Estimates, from a fitted model

Columns: ML-estimated Debye temperature θ_D [kelvin]; ML-estimated energy of formation [eV/atom]; ML-estimated thermal conductivity k [W/(m K)]
NiP3Sr 386 -0.75 11
V0.9N0.1 438 -0.29 19
cesium nitride (Cs3N) 86.5 -0.11 0.77
lutetium vanadium antimonide (LuV6Sb6) 298 -0.35 2.8
YGeO 356 -2.37 9
nickel cobalt sulfide (Ni0.94Co0.06S2) 419 -0.43 5.2
MnSbO 262 -1.16 7.0
SbPt2 201 -0.36 14
RbTe3Mo3 173 -0.54 2.5
LiSiFe 472 -0.29 7.2
RbCo2Te2 172 -0.42 2.0
Hf0.96Zr0.04S0.97O0.01 340 -1.64 9
yttrium neodymium silicide (Y3Nd4Si4) 296 -0.77 3.9
Cu0.8Si0.2 363 -0.08 47
Fe-Ni compound Fe0.9Ni0.1 421 -0.01 54
Yb-Cu-Sn compound YbCu4Sn (No. 216) 280 -0.31 26
molybdenum tantalum telluride (MoTa3Te6) 174 -0.45 1.9
rubidium sodium palladium nitride (RbNaPdN2) 255 -0.20 2.5
CsNd0.97La0.03S2 237 -2.11 1.6
Co4P 396 -0.27 6.8
LuZn2 270 -0.42 27
Lu-Ag-Pd compound LuAgPd4 (No. 216) 259 -0.54 43
BaCrFeAu2 166 -0.23 1.5
LaSi2Al4Pt 400 -0.69 19
potassium barium copper fluoride (K0.95Ba0.05CuF3) 354 -2.43 2.0
Pb-Sn-Rh compound Pb1.8Sn0.2Rh (No. 140) 184 -0.18 12
terbium iron carbide (TbFe6C6) 565 -0.08 7.3
Hf0.017Zr0.833Ir4As12 329 -0.53 5.6
La-Rh-Bi compound LaRh3Bi2 219 -0.53 9
Sr3Ir4Al13 363 -0.66 14
SrCo2Zn9 323 -0.19 27
cesium aluminum tungsten oxide (CsAl0.1W1.9O6) 293 -2.30 1.9